A machine-learned model estimated all of the following values to approximate the stated functional; they are not calculations or measurements. Some random noise has been added.

For one Sc atom in an interstitial position in the interfacial region of Zr2Ag/Si(001) (remark: an idealized interface), the bulk-to-interface transfer energy (dopant energy at the best interface site minus that in the semiconductor) expected from ML-r2SCAN is -2.3 eV.
For the segregation energy (minimum dopant energy over interface sites minus its energy within the semiconductor) of interstitial Ni at the junction of amorphous SiO2 and SiGe3(001) (remark: an idealized interface; a learned potential made the glass), ML-r2SCAN yields -0.4 eV.
The entry for ScGe on SiGe(110) with one Pd atom in an interstitial position at the interface (remark: an idealized interface) records the ML-r2SCAN interface segregation energy as -1.1 eV.
The ML-r2SCAN value of the best-site segregation energy for a substitutional Bi atom located at the SiGe(001)/NiGa boundary (remark: an idealized interface) is -1.42 eV.
The ML-r2SCAN number for the solute segregation energy (energy with the dopant at its preferred interface site less that with it in the semiconductor) of an extra N atom between lattice sites where PdGe meets Si(111) (remark: an idealized interface) is -1.1 eV.
With ML-r2SCAN, the bulk-to-interface segregation energy for substitutional B at an interface site in the BaSi (relaxed from COD 2311051)/Ge(111) stack (remark: an idealized interface) is about -0.15 eV.
Within the ML-r2SCAN approximation, the interfacial segregation energy (energy at the preferred interface site, taking the semiconductor interior as zero) for an extra Ta atom between lattice sites located at the Ge(001)/GdSi2 boundary (remark: an idealized interface) takes the value -3.4 eV.
